These calculated values have been blurred a little, so none is exact.

Next is Sb interstitial migration in indium gallium zinc oxide (P2/m, ordered crystalline, net charge +5) (remark: In r2SCAN a form with the displaced host atom further from the guest, or the host further rearranged, lies up to 0.8 eV below the lowest compact form; The lowest form's or the saddle's largest moves, in the smaller cell and then in HSE06, add up to over 0.8 Å, so HSE06's value is less sure), where approximate r²SCAN puts the upper bound on the migration barrier (in all three dimensions) at 3.91 eV.
What does approximate r²SCAN give for the upper bound on the migration barrier (within the (2 0 1) plane) of K interstitial migration in gallium sesquioxide (C2/m, β-phase, singly positive)? 2.66 eV.
We report the approximate r²SCAN upper bound on the migration barrier (in all three dimensions) for As interstitial migration in tungsten(IV) selenide (P63/mmc, bulk 2H, net charge 0, unpaired electrons: 1) as about 3.02 eV.
The approximate r²SCAN upper bound on the migration barrier (within the (1 0 0) plane) for F interstitial migration in disilicon dinitride oxide (Cmc21, orthorhombic, singly negative) is 2.31 eV.
Entry for the C–vacancy pair moving on the O sublattice in aluminum(III) oxide (C2/m, θ-phase, doubly negative) (remark: At the highest saddle the closed shell isn't the lowest electronic state): approximate r²SCAN upper bound on the migration barrier (in all three dimensions) = about 4.66 eV.
This section concerns Pd interstitial migration in aluminium nitride (net charge 0), whose upper bound on the migration barrier (in all three dimensions) in approximate r²SCAN is about 2.0 eV.
[approximate r²SCAN] The upper bound on the migration barrier (in all three dimensions) for Cr interstitial migration in yttrium(III) fluoride (Pnma, orthorhombic, net charge 0, unpaired electrons: 4) is about 1.39 eV.
For a system consisting of the Zn–vacancy pair moving on the Al sublattice in aluminum(III) oxide (C2/m, θ-phase, net charge -4) (remark: The guest and the vacancy have formal charges of one sign, so they may repel, and be kept together only by the definition), the approximate r²SCAN upper bound on the migration barrier (within the (2 0 -1) plane) is 2.48 eV.
Within the approximate r²SCAN approximation, the upper bound on the migration barrier (in all three dimensions) for Zr migration by the interstitial mechanism in InGaAs2 (P-4m2, ordered zinc-blende, charge +2) takes the value 1.44 eV.
The value we adopt for the approximate r²SCAN upper bound on the migration barrier (in all three dimensions) of the C–vacancy pair moving on the O sublattice in titanium(IV) oxide (I41/amd, anatase, net charge 0) is 1.89 eV.
